monolayer WS2/In (001)
functional: ML-r2SCAN+rVV10
unrelaxed work of adhesion: 0.38 J/m²